# ML estimates for known or invented materials (not first-principles results)

KSmP2S7 (P2_1/c), neutral K-site vacancy, K-rich by ML-r2SCAN+rVV10 -> formation energy 4.62 eV
interface of Ca0.5Ba0.5HfO3 with BaTiO3, strained to NdScO3 (001) by an ML model of a dielectric-dependent hybrid + spin-orbit coupling (remark: this method failed a lab check) -> electron barrier from the first layer into the second -2.04 eV
CoTlO3 (R-3), (0001) slab by ML-r2SCAN -> ionization energy 5.49 eV
RbAgF3 (I4/mcm) by ML-PBEsol+U (remark: without LO-TO splitting) -> highest zone-center phonon frequency 424 cm-1
LaRhAc5 (P4/mmm) by ML-r2SCAN (remark: without LO-TO splitting) -> highest zone-center phonon frequency 108 cm-1
KSnAsS4 (Cc) by ML-r2SCAN (remark: without LO-TO splitting) -> highest zone-center phonon frequency 398 cm-1
InSiMoO6 (P42nm) by ML-r2SCAN+U -> hole mass 4.7 m_e
Cmcm YGe3(010) on Pm-3m NdHg(111) by ML-r2SCAN+rVV10 (remark: this method failed a lab check) -> work of separation 2.85 J/m²
BaCoAl5 (P-4m2) by ML-r2SCAN+rVV10 -> shear modulus 41.7 GPa
LiAc2TaS6 (P3) by ML-r2SCAN -> hole mass 1.02 m_e
CoIr3 (I4/mmm), (213) slab by ML-r2SCAN -> work function 4.98 eV
Y3In16Pd (Immm) by ML-r2SCAN -> bulk modulus 58 GPa
interface of Mg0.375Cd0.0625Zn0.5625O with ZnO, strained to AlN (10−10) by ML-HSE06 + spin-orbit coupling (remark: this method failed a lab check) -> electron barrier from the first layer into the second -0.32 eV
GaS monolayer in contact with ZrSiS by ML-r2SCAN+rVV10 with HSE06 band edges (remark: this method failed a lab check) -> electron barrier 1.28 eV
Hf4MgNi3O14 (P1) by ML-r2SCAN+U -> predicted band gap 0.55 eV
Fe2BeSi (I4/mmm), (001) slab by ML-r2SCAN -> adsorption energy of C by r2SCAN 1.68 eV
interface of Hg0.3125Zn0.4375Mg0.25S with AlSb0.5625As0.4375, strained to GaAs (001) by ML-HSE06 + spin-orbit coupling (remark: this method failed a lab check) -> hole barrier from the first layer into the second -1.74 eV
Tb0.9Ti0.1O1.55 deposited on SiGe by ML-r2SCAN with hybrid band edges (remark: a learned potential made the glass; this method failed a lab check; 4f levels left out) -> electron barrier 1.98 eV
Ca2InS3 (P-3m1), (0001) slab by ML-r2SCAN+rVV10 -> work function 4.69 eV
K4Li2BeZn3F14 (P-42_1m) by ML-r2SCAN -> formation energy -2.99 eV/atom
Ca3ZnS4 (Pmma) by ML-r2SCAN+rVV10 (remark: without LO-TO splitting) -> highest zone-center phonon frequency 333 cm-1
Y8Al7CrO24 (P-1) by ML-HSE06 -> electronic permittivity 3.79
BAs(110)/TiO2(100) [P4_2/mnm] interface, coincidence cell 2 by ML-r2SCAN+rVV10 with HSE06 band edges -> valence offset (film less substrate) 2.81 eV
Ba2RhF8 (C2/m) by ML-HSE06 -> predicted band gap 2.36 eV